Machine-learning estimates, not calculations

Sr(001)/CaTiO3(100) interface
functional: estimated r2SCAN+rVV10
remark: this method failed a lab check: a work of adhesion's change between two substrates
interfacial cleavage energy: 1 J m⁻²

film of TiPtSn(110) (F-43m) on Cs2P3(111) (Fmmm)
functional: estimated r2SCAN+rVV10
work of separation (WoS): 1 J m⁻²

film of MoO2(010) (P2_1/c) on ScRh3(111) (Pm-3m)
functional: estimated r2SCAN+rVV10
work of separation (WoS): 2.8 J m⁻²

film of RbLuO2(0001) (R-3m) on Ba2ZnBi2(011) (Ibam)
functional: estimated r2SCAN+rVV10
work of separation (WoS): 0.3 J m⁻²

La(111)/NbO(110) interface
functional: estimated r2SCAN+rVV10
remark: this method has passed no lab check, and failed one on pairs that react
interfacial cleavage energy: 3 J m⁻²

film of TiB2(10-11) (P6/mmm) on Ag(100) (Fm-3m)
functional: estimated r2SCAN+rVV10
work of separation (WoS): 2.3 J m⁻²

film of La2O3(01-11) (P-3m1) on In6S7(101) (P2_1/m)
functional: estimated r2SCAN+rVV10
work of separation (WoS): 0.8 J m⁻²

film of Cs2ZrCl6(100) (Fm-3m) on TlAlF4(001) (P4/mmm)
functional: estimated r2SCAN+rVV10
work of separation (WoS): 0.2 J m⁻²

film of Cd(10-11) (P6_3/mmc) on MoSi2(001) (I4/mmm)
functional: estimated r2SCAN+rVV10
work of separation (WoS): 1.5 J m⁻²

film of Ru(0001) (P6_3/mmc) on AlTaO4(010) (Pbcn)
functional: estimated r2SCAN+rVV10
remark: this method failed a lab check: work of separation
work of separation (WoS): 1.6 J m⁻²

film of TiO(001) (C2/m) on Pd(111) (Fm-3m)
functional: estimated r2SCAN+rVV10
work of separation (WoS): 3.4 J m⁻²

Ir(111)/zinc blende-structured SiC(110) interface
functional: estimated r2SCAN+rVV10
remark: this method failed its lab check
interfacial cleavage energy: 4.1 J m⁻²